Estimates from a network trained on simulations for known or invented materials

[ML-r2SCAN] Ni₂Zn₃Sn₂ in P6₃/mmc, no. 194: predicted bandgap energy = 0.00 eV
[ML-r2SCAN] tellurium in copper at 650 K: GB segregation free energy = -0.94 eV
[ML-r2SCAN] TiNb₁₄V in Cm, no. 8: bulk elastic modulus = 161 GPa
[ML-r2SCAN+rVV10] C35B24Au2N2O14 in P-1: predicted bandgap energy = 0.46 eV
[ML-r2SCAN with HSE06 band edges] Rh₂Ge contact to Ge(001) (remark: this method failed a lab check): ΦBn = 0.65 eV
[ML-r2SCAN+rVV10] amorphous 87SiO₂-7.3P₂O₅-5.6Al₂O₃ (mol%) (remark: a learned potential made the glass): material density = 2.27 g/cm^3
[ML-r2SCAN with hybrid band edges] amorphous As₀.₅Si₀.₅O₁.₆₄N₀.₄₁ in contact with GaN (remark: a learned potential made the glass; this method failed a lab check): electron injection barrier = 2.52 eV
[ML-r2SCAN with HSE06's shift] amorphous 61.7SnO₂-23.5In₂O₃-14.8WO₃ (mol%) (remark: a learned potential made the glass; this method failed a lab check): predicted optical gap E_opt from Tauc extrapolation = 2.91 eV
[ML-r2SCAN] Au3Pd2Bi2 in C2/m: bulk elastic modulus = 102 GPa
[ML-r2SCAN+rVV10 with HSE06 band edges] CuZn(110) on top of Li₂O(110): ΦBn = 3.58 eV
[ML-HSE06+SOC] interface of Al₀.₉₃₇₅In₀.₀₆₂₅P with Ga₀.₁₂₅Al₀.₈₇₅Sb, pseudomorphic on GaAs(001) (remark: this method failed a lab check): barrier height for electrons going from In₀.₀₆₂₅Al₀.₉₃₇₅P to Al₀.₈₇₅Ga₀.₁₂₅Sb = 0.19 eV
[ML-r2SCAN+rVV10] BeSe(110) [F-43m] grown on MgO(100) [Fm-3m] (remark: this method failed a lab check): work of interfacial separation = 0.28 J/m2